Properties predicted by machine learning for real and hypothetical materials (not simulated directly)

At the ML-r²SCAN shifted to the HSE06 gap level, RbBiO₂ (space group Pmm2, #25) shows a refractive index at a wavelength of 589 nm of 2.1.

According to ML-r²SCAN+rVV10 shifted to the HSE06 gap, CsOCN (cesium cyanate) (space group Pnma, #62) has a refractive index at a wavelength of 589 nm of 1.6.

At the ML-r²SCAN+rVV10 shifted to the HSE06 gap level, CsK4Na3Ag4Cl12 (space group P-1) shows a refractive index at a wavelength of 589 nm of 1.7.

At the ML-r²SCAN shifted to the HSE06 gap level, Li2ClO2N (space group Cmc21) shows a refractive index at a wavelength of 589 nm of 1.7.

At the ML-r²SCAN shifted to the HSE06 gap+SOC level, FrK₂IrH₆ (space group Fm3̄m, #225) shows a refractive index at a wavelength of 589 nm of 1.9.

According to ML-r²SCAN+rVV10 shifted to the HSE06 gap, TlIn₄Cl₅ (space group I4/m, #87) has a refractive index at a wavelength of 589 nm of 2.6.

According to ML-r²SCAN shifted to the HSE06 gap, MgSc₂IrO₆ (space group C2/c, #15) has a refractive index at a wavelength of 589 nm of 2.0.

At the ML-r²SCAN+rVV10 shifted to the HSE06 gap level, NaInS₃ (space group Cm, #8) shows a refractive index at a wavelength of 589 nm of 2.5.

According to an ML model of an independent-particle absorption spectrum (r²SCAN, shifted to HSE06's gap), In₂GaAsTe₃ (space group P3m1, #156) has a refractive index at a wavelength of 589 nm of 3.6.

At the ML-r²SCAN+rVV10 shifted to the HSE06 gap level, In₂SiF₆ (space group Fmmm, #69) shows a refractive index at a wavelength of 589 nm of 2.0.

At the ML-r²SCAN+rVV10 shifted to the HSE06 gap level, CsAuSeS (space group P3m1) shows a refractive index at a wavelength of 589 nm of 2.8.

At the ML-r²SCAN shifted to the HSE06 gap level, CsTl₅O₈ (space group C2/m, #12) shows a refractive index at a wavelength of 589 nm of 2.6.

According to ML-r²SCAN+rVV10 shifted to the HSE06 gap, HgC₃NH₄Se₂ (space group P1̄, #2) has a refractive index at a wavelength of 589 nm of 2.4.

At the ML-r²SCAN+rVV10 shifted to the HSE06 gap level, Er3LuSe3SBr4 (space group Pmc21) shows a refractive index at a wavelength of 589 nm of 2.3.

At the ML-r²SCAN shifted to the HSE06 gap+SOC level, IrTe6Br3 (space group R-3c) shows a refractive index at a wavelength of 589 nm of 4.3.

According to ML-r²SCAN shifted to the HSE06 gap, Ga₃Ta₇O₁₉ (space group P6₃/m, #176) has a refractive index at a wavelength of 589 nm of 2.5.